## niobium osmium boride NbOsB [Pbam, orthorhombic]
ML-r²SCAN results
plasma energy: 2.82 eV